# Values estimated by a neural network (not calculations)

SrScAsO6 (No. 149)
functional: ML-HSE06
estimated band gap: 3.85 eV

Tb7InSn2Se6 (No. 191)
functional: ML-GW (G0W0@HSE06)
remark: 4f levels left out
estimated band gap: 0.30 eV